Rough figures, taken from calculations and perturbed at random.

Modelling the MgAg/4H-SiC(0001) interface (remark: this method failed its lab check) with approximate r2SCAN with HSE06 band edges, one finds that the Schottky barrier height for holes is 1.7 eV.
Going by approximate HSE06, the double donor level (+1/+2) above E<sub>v</sub> for a defect pair of a Cl-for-Se substitution and a Re-for-W substitution in 2H-tungsten(IV) selenide should be about 0.46 eV.
At the approximate r2SCAN+rVV10 with HSE06 band edges level, the band offset VBM(GeSe) − VBM(GeO<sub>2</sub>) for Pnma GeSe(100) on P3121 GeO2(10-11) is 3.97 eV.
Evaluating the energy of segregation from the silicon interior to the interface for Cu_i at the Ge/Si(110) heterointerface (1.59×10¹⁴ per cm²) (remark: another sort of site lies lower) with approximate r²SCAN gives 0.00 eV.
Approximate HSE06 | a defect pair of a Sn-for-In substitution and a vacancy on the O sublattice in InGaZnO<sub>4</sub> (indium gallium zinc oxide) (P2/m, No. 10, an ordered alloy) | binding energy (> 0 is attractive) for neutral defects | -0.83 eV
The entry for Cl migration by the vacancy mechanism in ZnS (F-43m, zinc-blende, on S's site, paired with a vacancy of S, charge +3) (remark: The guest and the vacancy have formal charges of one sign, so they may repel, and be kept together only by the definition) records the approximate r²SCAN energy of the highest saddle point for an impurity jump as about 1.1 eV.
Property: band offset VBM(CdSe) − VBM(Ga<sub>2</sub>O<sub>3</sub>); system: hexagonal CdSe(0001)A on rhombohedral Ga<sub>2</sub>O<sub>3</sub>(0001); approximate r2SCAN+rVV10 with HSE06 band edges value: about 2.01 eV.
For a system consisting of P on Si's site next to vanadium (V, which isn't a vacancy) on Si's site in 4H-SiC (P63mc), the approximate HSE06 double donor level (+1/+2) above E<sub>v</sub> is 0.86 eV.
Note that the approximate r²SCAN 3D migration barrier for Ta interstitial migration in ZnTe (zinc telluride) (q = +2, unpaired electrons: 3) (remark: The search reached its limit of time before it had tried every likely hop, so a lower path is likelier than usual; If the spin changes on the way, to 1 unpaired electrons, the barrier in r2SCAN could be as low as 1.74 eV) is about 1.92 eV.
Method: approximate HSE06 with spin–orbit coupling; property: energy change on segregation from the bulk; structure: Sb for Ge in plane 2 (site 4, with 3 Ge and 1 Si as neighbours) at a contact of amorphous Ti0.33(Si,Ge)0.67 on Si0.5Ge0.5, sample 1; value: -0.74 eV.
Turning to the W–vacancy pair moving on the Hf sublattice in monoclinic hafnium(IV) oxide (q = -2) (remark: The r2SCAN search in the smaller supercell gave a path whose top lies 0.2 eV above this path's highest saddle in that same cell), the approximate r²SCAN energy of the highest saddle point for an impurity jump amounts to about 3.47 eV.
Entry for Si/Ge<sub>0.40625</sub>Si<sub>0.59375</sub>, coherently strained to (110)-oriented Si: approximate HSE06 with spin–orbit coupling band offset VBM(Si) − VBM(Si<sub>0.59375</sub>Ge<sub>0.40625</sub>) = -0.3 eV.
As for a defect pair of a substitutional S impurity and a substitutional Sn impurity in C (carbon) (Fd-3m, No. 227) (remark: S_C–Sn_C(0) has rearranged away from the named sites; the host may rearrange around S_C–Sn_C(0); S_C–Sn_C(0) may not be converged; S_C–Sn_C(-1) has rearranged away from the named sites; the host may rearrange around S_C–Sn_C(-1); S_C–Sn_C(-1) may not be converged), the acceptor level (-1/0) above E<sub>v</sub> with approximate r²SCAN comes out at 3.70 eV.
If you need the band offset VBM(Sr<sub>0.5</sub>Pb<sub>0.5</sub>HfO<sub>3</sub>) − VBM(BiYO<sub>3</sub>) for Pb<sub>0.5</sub>Sr<sub>0.5</sub>HfO<sub>3</sub>/BiYO<sub>3</sub>, coherently strained to (001)-oriented La<sub>0.5</sub>Y<sub>0.5</sub>LuO<sub>3</sub>, approximate dielectric-dependent hybrid with spin–orbit coupling gives about -0.14 eV.
Approximate r²SCAN | the As–vacancy pair moving on the Te sublattice in CdTe (cadmium(II) telluride) (q = +1) | energy of the highest saddle point for an impurity jump | 1.46 eV
The value we adopt for the approximate r²SCAN E<sub>seg</sub> per defect of the W Σ3(112) grain boundary with P substituted at the tight site is about -1.01 eV.
The approximate r2SCAN+rVV10 with HSE06 band edges value of the band offset VBM(ZnSiAs<sub>2</sub>) − VBM(SrAu<sub>2</sub>O<sub>4</sub>) for tetragonal ZnSiAs<sub>2</sub>(110) on tetragonal SrAu<sub>2</sub>O<sub>4</sub>(110) is about 1.92 eV.
